Estimates for ideal, clean interfaces

film of Nb2Se3(10-1) [P2_1/m] on Sr2PdO3(001) [Immm] by ML-estimated r2SCAN+rVV10 (remark: this method failed a lab check: work of separation) => work of separation 0.57 J/m²